# Estimates from a network trained on simulations (not first-principles results)

When Rb4AsF [#15] is calculated with ML-r2SCAN+rVV10, the mean electron mass is 0.230 m_e.

When bilayer TiTaTe4 is calculated with ML-r2SCAN+rVV10 (remark: this method failed a lab check), the work of separation is 0.362 J/m².

When a-B0.46Si0.37Zr0.17O1.77 is calculated with ML-r2SCAN (remark: a learned potential made the glass), the static dielectric constant is 5.44.

We ran ML-r2SCAN with HSE06's shift on amorphous Ta37Si28Hf27Y8 oxide (remark: a learned potential made the glass; this method failed a lab check) and found that its predicted Tauc gap is 5.08 eV.